Crystal, Space group, Functional, Result
Y8Zr3V4Si6Au3, I-4, ML-r²SCAN, average linear thermal expansion coefficient at 300 K 9 ppm/°C
AlTeO3, C2/m, "ML-r2SCAN, quasi-harmonic to first order", αV/3 at 300 K (r2SCAN) 7 ppm/°C
gadolinium vanadium oxide (Gd3VO6), Cmc2_1, ML-r2SCAN+U, average linear thermal expansion coefficient at 300 K 9 ppm/°C
ScCo2Ga3 intermetallic, Cmcm, "ML-r2SCAN, quasi-harmonic to first order", αV/3 at 300 K (r2SCAN) 13 ppm/°C
Lu2W7Se10S7, P2_13, ML-r2SCAN+rVV10, average linear thermal expansion coefficient at 300 K 7 ppm/°C
Cu2Ag6Zn3Sc2 intermetallic, Pmma, "ML-r2SCAN, quasi-harmonic to first order", αV/3 at 300 K (r2SCAN) 18 ppm/°C
lanthanum molybdenum oxide (La2MoO6), P-3, "ML-r2SCAN, quasi-harmonic to first order", αV/3 at 300 K (r2SCAN) 13 ppm/°C
C18O21N4, R32, "ML-r2SCAN, quasi-harmonic to first order", αV/3 at 300 K (r2SCAN) 21 ppm/°C
strontium zirconium tin carbide (Sr2Zr3Sn2C5), P2/m, "ML-r2SCAN, quasi-harmonic to first order", αV/3 at 300 K (r2SCAN) 8 ppm/°C
barium gadolinium palladium silicide (BaGdPd4Si4), P4/mmm, "ML-r2SCAN, quasi-harmonic to first order", αV/3 at 300 K (r2SCAN) 13 ppm/°C
CaSn2 intermetallic, P2_1, ML-r²SCAN, average linear thermal expansion coefficient at 300 K 17 ppm/°C
iron cobalt germanide (Fe2Co2Ge3), Pm, "ML-r2SCAN, quasi-harmonic to first order", αV/3 at 300 K (r2SCAN) 14 ppm/°C
C4Sc5, Ccce, ML-r²SCAN, average linear thermal expansion coefficient at 300 K 8 ppm/°C
hafnium aluminum carbide (Hf3AlC), Pm-3m, "ML-r2SCAN, quasi-harmonic to first order", αV/3 at 300 K (r2SCAN) 6 ppm/°C
ThSbN, C2/m, "ML-r2SCAN, quasi-harmonic to first order", αV/3 at 300 K (r2SCAN) 10 ppm/°C
BiSc2Te3, P-3m1, "ML-r2SCAN, quasi-harmonic to first order", αV/3 at 300 K (r2SCAN) 15 ppm/°C
Ta7P4, C2/m, ML-r²SCAN, average linear thermal expansion coefficient at 300 K 6 ppm/°C
yttrium zirconium nitride (YZr3N4), C2/c, "ML-r2SCAN, quasi-harmonic to first order", αV/3 at 300 K (r2SCAN) 7 ppm/°C
Ti2Al13Co7Sn3 intermetallic, Amm2, "ML-r2SCAN, quasi-harmonic to first order", αV/3 at 300 K (r2SCAN) 11 ppm/°C
MgPtGa intermetallic, Pnma, ML-r²SCAN, average linear thermal expansion coefficient at 300 K 13 ppm/°C
AlSbO4, P2/c, "ML-r2SCAN, quasi-harmonic to first order", αV/3 at 300 K (r2SCAN) 5 ppm/°C
TlLaV3 intermetallic, Imma, "ML-r2SCAN, quasi-harmonic to first order", αV/3 at 300 K (r2SCAN) 12 ppm/°C
Ba2Ti4Mn3GeIr5, Cmcm, "ML-r2SCAN, quasi-harmonic to first order", αV/3 at 300 K (r2SCAN) 10 ppm/°C
MnW6Al5, Cmmm, "ML-r2SCAN, quasi-harmonic to first order", αV/3 at 300 K (r2SCAN) 7 ppm/°C